# Machine-learning estimates for materials that may not exist (not first-principles results)

- germanium dioxide (GeO2) (space group No. 58), F_{O}: ML-DFT-HSE06 (remark: further charges may be stable) (+/0) CTL above the VBM 3.82 eV
- scandium disilicate (Sc2Si2O7) (space group No. 12), Zr_{Sc}: ML-DFT-HSE06 (remark: further charges may be stable) (+/0) CTL above the VBM 5.44 eV
- BeMnGe2N4 (space group No. 82), V_{Ge}: ML-DFT-HSE06 (remark: further charges may be stable) (+/0) CTL above the VBM 1.22 eV
- ordered Al2CSe0.5S0.5 (space group No. 82), Mg_{Al}: ML-r2SCAN with HSE06 band edges (remark: further charges may be stable) (+/0) CTL above the VBM 0.38 eV
- Sr5As4 (space group Cmce), Zn on Sr's site: ML-r2SCAN with HSE06 band edges (remark: further charges may be stable) (+/0) CTL above the VBM 0.06 eV
- ordered Cd0.2Zn0.8Se (space group No. 160), Li_{Zn}: ML-DFT-HSE06 (remark: further charges may be stable) (+/0) CTL above the VBM 0.01 eV
- beryllium telluride (BeTe) (space group No. 186), Ca_{Te}: ML-DD-RSH-CAM (remark: further charges may be stable) (+/0) CTL above the VBM 1.59 eV
- K4MgCd3Ni2H3Cl9 (space group Pnma), Ni vacancy: ML-DD-RSH-CAM (remark: further charges may be stable) (+/0) CTL above the VBM 1.42 eV
- HgNa2O2 (space group No. 139), F_{O}: ML-r2SCAN with HSE06 band edges (remark: further charges may be stable) (+/0) CTL above the VBM 1.57 eV
- Bi2Se3O10 (space group No. 15), F_{O}: ML-DFT-HSE06 (remark: further charges may be stable) (+/0) CTL above the VBM 2.49 eV
- BeLiP (space group No. 129), Co_{Be}: ML-DFT-HSE06 (remark: further charges may be stable) (+/0) CTL above the VBM 0.01 eV
- YSbO3 (space group No. 148), V_{O}: ML-DFT-HSE06 (remark: further charges may be stable) (+/0) CTL above the VBM 1.74 eV
- BaSr3TiNi3F16 (space group P-1), F vacancy: ML-r2SCAN+rVV10 with HSE06 band edges (remark: further charges may be stable) (+/0) CTL above the VBM 1.51 eV
- NiBaO2 (space group No. 63), Zn_{Ni}: ML-r2SCAN with HSE06 band edges (remark: further charges may be stable) (+/0) CTL above the VBM 0.52 eV
- MgYLaO4 (space group No. 2), Zr_{La}: ML-DFT-HSE06 (remark: further charges may be stable) (+/0) CTL above the VBM 4.78 eV
- NdKSe2 (space group No. 166), Dy_{K}: ML-DFT-HSE06 (remark: further charges may be stable; 4f levels left out) (+/0) CTL above the VBM 2.65 eV
- silicon oxide phosphate (Si5O(PO4)6) (space group No. 148), H_{O}: ML-r2SCAN with HSE06 band edges (remark: further charges may be stable) (+/0) CTL above the VBM 4.49 eV
- scandium phosphide (ScP) (space group No. 186), Sc_{P}: ML-DFT-HSE06 (remark: further charges may be stable) (+/0) CTL above the VBM 0.81 eV
- HoS2 (space group No. 12), F_{S}: ML-DFT-HSE06 (remark: further charges may be stable; 4f levels left out) (+/0) CTL above the VBM 1.46 eV
- Al4MgSiAs6 (space group No. 122), Se_{As}: ML-DFT-HSE06 (remark: further charges may be stable) (+/0) CTL above the VBM 1.95 eV
- InAgSeS (space group No. 9), H_{i}: ML-r2SCAN+rVV10 with HSE06 band edges (remark: further charges may be stable) (+/0) CTL above the VBM 1.20 eV
- Pb2HgS3 (space group No. 9), Pb_{i}: ML-DFT-HSE06 (remark: further charges may be stable) (+/0) CTL above the VBM 1.37 eV
- HfBa2O4 (space group No. 139), F_{O}: ML-DFT-HSE06 (remark: further charges may be stable) (+/0) CTL above the VBM 4.92 eV
- Ga3AlAs4 (space group P-43m), In on Ga's site: ML-r2SCAN+rVV10 with HSE06 band edges (remark: further charges may be stable) (+/0) CTL above the VBM 0.01 eV